Sn5Se6 [C2/m]
functional: ML-r²SCAN+rVV10
estimated band gap: 0.0 eV

Sr₂ZnTeO₆ [P2₁/c, #14]
functional: ML-DFT-r2SCAN
estimated band gap: 2.4 eV